Please note that all values here are machine-learned estimates of the indicated method's results, not actual calculations or measurements. Some random noise has been added.

The surrogate r2SCAN functional places the relaxed work of adhesion for the Ca(111)/ScB2(10-11) (aluminium diboride structure) junction incorporating Al at an areal density of 11.9 nm^-2 (remark: not checked against measurements) at 1.6 J/m2.
For the binding energy (cost of moving the two defects far apart, all species neutral) for Co occupying one Ga site as a nearest neighbour of the Si_N substitutional defect in GaN, the surrogate HSE06 value is about 2.94 eV.
Property: pair binding energy; system: Ti substituting for In and a single Br atom replacing As on neighbouring sites in InGaAs2 (remark: all defects neutral); surrogate HSE06 value: -0.1 eV.
For the interfacial work of separation (both surfaces relaxed, impurity retained by the one that binds it more strongly) for the interface between La(111) and HfC(001) (rock salt structure) containing Ti at 5.8 atoms per nm² (remark: not checked against measurements), the surrogate r2SCAN value is 2.16 J/m2.
For Ag(111) in contact with N-ended ε-Fe2N-type Ta2N(11-21) across an interface containing 11.8 atoms of Cl per square nanometre (remark: this method has passed no lab check, and failed one on pairs that react), the surrogate r2SCAN+rVV10 relaxed separation work is 1.62 J/m2.
The surrogate r2SCAN+rVV10 data give the work of separation after relaxation for the Cr(110)/HfO2(111) (baddeleyite structure) interface with 12.3 atoms of H per square nanometre (remark: this method failed a lab check: a work of adhesion's change between two substrates) as about 0.9 J/m².
Modelling the Cl interstitial added to a cluster of four Te substituted next to a vacancy in germanium with surrogate HSE06, one finds that the capture energy (drop in energy on adding one neutral interstitial to the neutral cluster) is about 0.76 eV.
The surrogate HSE06 association energy (energy released on pairing, with all species neutral) for Pt occupying one Hf site as a nearest neighbour of Te occupying one O site in HfZrO4 (Pc) is 2.1 eV.
If you need the defect binding energy (pair and separate parts all uncharged, positive means bound) for the V_In defect with Cu occupying one In site as its nearest neighbour in InP (F-43m), surrogate HSE06 gives -0.1 eV.
